Estimates, from a fitted model

ML-estimated fusion temperature [K]:
SrSn2 is 1144
CdCl (cadmium monochloride) is 684
As9Lu26Ni8 is 1595
Cu2HoI3Se2 is 994
Pt4Si7Zr4 is 1970
HfTi2 is 1864
Ni2O is 1466
Br4CeH3Se is 617
Dy26Pb9Ru8 is 1437
F21Tb2Y5 is 1403
Ce2FeS5Sr is 1687